Rough figures, taken from calculations and perturbed at random.

The short answer is that the approximate DFT-r2SCAN migration energy along [1 0 0] for O-vacancy-assisted migration of O-site C in zircon-type ZrSiO4 (neutral charge state) (remark: In r2SCAN a form with the empty site further from the guest, or the host further rearranged, lies up to 0.8 eV below the lowest compact form) is about 1.62 eV.
The E_mig within the (0 0 1) plane for Cu migration by the vacancy mechanism in BeO (P63mc, wurtzite, on Be's site, paired with a vacancy of Be, charge -2, unpaired electrons: 1), according to approximate DFT-HSE06, is 1.85 eV.
Within the approximate DFT-HSE06 approximation, the migration energy along [0 1 0] for Ni_i migration in θ-Al2O3 (2+ charge state, unpaired electrons: 2) takes the value 0.34 eV.
The predicted 3D migration energy barrier E_m for Mn_i migration in rhombohedral TaLiO3 (2+ charge state, unpaired electrons: 5), using approximate DFT-HSE06, is about 2.39 eV.
Question: For Ni_i migration in tetragonal TiSrO3 (2+ charge state) (remark: At the highest saddle the closed shell isn't the lowest electronic state; If the spin changes on the way, to 2 unpaired electrons, the barrier in r2SCAN could be as low as 1.77 eV; If the spin changes on the way, to 2 unpaired electrons, the barrier in HSE06 could be as low as 1.78 eV), what is the 3D migration energy barrier E_m in approximate DFT-HSE06? Answer: about 2.84 eV.
Within the approximate DFT-HSE06 approximation, the 3D migration energy barrier E_m for Co migration by the interstitial mechanism in Y3Al5O12 (Ia-3d, garnet, charge +3, unpaired electrons: 4) takes the value 1.14 eV.
Question: For Co_i migration in wurtzite ZnO (2+ charge state, unpaired electrons: 3), what is the E_mig within the (0 0 1) plane in approximate DFT-HSE06? Answer: 0.68 eV.
We report the approximate DFT-r2SCAN E_mig within the (0 0 1) plane for Cl_i migration in hexagonal BN (1- charge state) as about 0.3 eV.
For N-vacancy-assisted migration of N-site O in wurtzite GaN (2+ charge state) (remark: The guest and the vacancy have formal charges of one sign, so they may repel, and be kept together only by the definition), the approximate DFT-HSE06 E_mig within the (0 0 1) plane is 4.13 eV.
For reference, the approximate DFT-r2SCAN 3D migration energy barrier E_m for W_i migration in diamond-cubic Ge (1+ charge state, unpaired electrons: 1) (remark: The search reached its limit of time before it had tried every likely hop, so a lower path is likelier than usual; If the spin changes on the way, to 3 unpaired electrons, the barrier in r2SCAN in the smaller cell could be as low as 0.66 eV) is about 0.61 eV.
The predicted migration energy along [0 0 1] for Ti_i migration in α-quartz GeO2 (4+ charge state), using approximate DFT-r2SCAN, is about 1.2 eV.
According to approximate DFT-r2SCAN, the 3D migration energy barrier E_m for Br_i migration in zinc-blende ZnS (1- charge state) equals 0.41 eV.
Estimated 3D migration energy barrier E_m for B-vacancy-assisted migration of B-site Ti in zinc-blende BN (2- charge state) (approximate DFT-HSE06): about 5.4 eV.
As for P migration by the vacancy mechanism in SiC (P63mc, 4H, on Si's site, paired with a vacancy of Si, charge +1) (remark: The program warned of excitonic_instability at the lowest form or on the highest hop, so an electronic state may not be the lowest; At the highest saddle the closed shell isn't the lowest electronic state; If the spin changes on the way, to 2 unpaired electrons, the barrier in r2SCAN could be as low as 5.53 eV; If the spin changes on the way, to 2 unpaired electrons, the barrier in HSE06 could be as low as 6.24 eV), the E_mig within the (0 0 1) plane with approximate DFT-r2SCAN comes out at about 5.53 eV.
The approximate DFT-r2SCAN value of the migration energy along [0 0 1] for Sb migration by the interstitial mechanism in SnO2 (P42/mnm, rutile, charge +5) (remark: In r2SCAN a form with the displaced host atom further from the guest, or the host further rearranged, lies up to 0.4 eV below the lowest compact form) is 1.94 eV.
The migration energy along [0 1 0] for In migration by the interstitial mechanism in Ga2O3 (C2/m, β-phase, charge +3) (remark: In r2SCAN a form with the displaced host atom further from the guest, or the host further rearranged, lies up to 0.2 eV below the lowest compact form), according to approximate DFT-r2SCAN, is about 0.59 eV.
Estimated migration energy along [0 1 0] for Ru migration by the interstitial mechanism in YF3 (Pnma, orthorhombic, charge +1, unpaired electrons: 1) (approximate DFT-r2SCAN): 1.46 eV.
